monoclinic Ba2TiO4 by ML-DFT-r2SCAN => mean lattice thermal conductivity with one isotope of each element at 300 K by the Boltzmann equation in r2SCAN 1.29 W/(m K)
SrO2 (space group I4/m), at 300 K by ML-DFT-r2SCAN => isotopically pure lattice thermal conductivity 4.2 W/(m K)
KCoMn2O6 (space group P-31m, No. 162), absolute temperature 300 K by ML-r2SCAN+U => isotopically pure lattice thermal conductivity 22.5 W/(m K)
BaRaCa2Pb2S12 (space group P-31m, No. 162), absolute temperature 300 K by ML-DFT-r2SCAN => isotopically pure lattice thermal conductivity 1.50 W/(m K)